Predictions of a model fitted to DFT for known or invented materials.

We ran ML-DFT-r2SCAN on Ga/Ag site exchange in tetragonal Pt2AgGa (P4/mmm) (charge: 0) and found that its swap energy ΔE_swap for two nearby atoms is 0.50 eV.
When tungsten at the antimony position in ordoñezite (ZnSb2O6) is calculated with ML-r2SCAN with HSE06 band edges (remark: further charges may be stable), the trap level E_t − E_v (+/0) is 2.64 eV.
We ran ML-DFT-r2SCAN on tetragonal Mg2MnWO6 (I41/amd) and found that its estimated bandgap is 1.27 eV.
When monolayer MoSSe (Se side down) on Cu3Au(111) is calculated with ML-r2SCAN+rVV10 with HSE06 band edges (remark: this method failed a lab check), the n-type SBH is 0.76 eV.
We ran ML-r2SCAN+rVV10 with HSE06 band edges on Bi(0001) on NaF(110) (rock salt structure) and found that its n-type SBH is 4.17 eV.
When a (10-10)-oriented surface of hexagonal DyRhSn (P-62m) is calculated with ML-RPBE, the E_ads(H) from RPBE is -0.45 eV.
When crystalline LuWN2 on amorphous ZrO2 is calculated with ML-DFT-r2SCAN (remark: a learned potential made the glass), the unrelaxed interfacial separation energy per unit area is 2.18 J m-2.
When a HgxZn1−xTe (x = 0.5625)/InxAl1−xAs (x = 0.8125) heterostructure, coherently strained to (001)-oriented InAs is calculated with ML-HSE06 + SOC (remark: this method failed a lab check), the conduction band offset (In0.8125Al0.1875As relative to Hg0.5625Zn0.4375Te) is -0.35 eV.